Estimates, from a fitted model

Columns: ML-estimated band-gap energy [eV]; ML-estimated θ_D [K]; ML-estimated enthalpy of formation [eV per atom]; ML-estimated bulk modulus K [GPa]
MgLa2Hf5O14 5.40 441 -3.78 176
tetragonal Bi₁.₀₁Sb₀.₉₉YO₄Cl (space group P4/mmm) 2.28 315 -2.21 76
Li₂ZnSi₀.₀₂Sn₀.₉₈Se₄ 1.97 237 -0.91 37.5
orthorhombic Sb₁.₉Ag₀.₁S₃ (space group Pnma) 1.63 210 -0.27 27.3
La₀.₉₆Fe₀.₉Ga₀.₁O₃ 2.27 464 -2.85 171
Co₂.₈₉Cd₀.₁₁O₄ 1.58 527 -1.35 225
KIn(IO3)4 4.17 217 -0.73 27.2
KSF₅ 6.59 194 -2.11 10.7
Ba₃As₅O₁₅ 4.74 361 -2.10 66
monoclinic Al₀.₀₁Au₀.₉₉SbO₄ (space group C2/c) 2.28 277 -0.91 67
K₂SCl₆ 2.53 202 -1.14 17.1
CaY2Ti3O10 3.37 613 -3.57 180
Sr₁.₅Ba₀.₅MnNbO₆ 1.79 446 -2.99 141
Ag₃TiLiS₄ 2.07 212 -0.78 41.0
CuSiN₂ 2.44 632 -0.51 204
Al₀.₃In₀.₇N 2.01 478 -0.53 153
Bi₃Sr₅CaInS₁₂ 1.87 243 -1.51 48.1
Ni₃K₂As₂Cl₂O₁₀ 3.55 341 -1.48 46.6
Cs₂.₈K₁.₂Au₆S₅ 2.69 102 -0.70 15.7
Tb₅NaBaO₉ 4.81 382 -3.54 119
Ba₀.₂Sr₀.₈Zn₂P₂ 1.18 346 -0.80 63
Hg₀.₆Cd₁.₄GeSe₄ 1.66 186 -0.48 38.8
Ba₀.₃₆Fe₃.₆₄S₃ 0.28 319 -0.67 71
Zn₂MgCdSe₄ 2.63 237 -0.96 57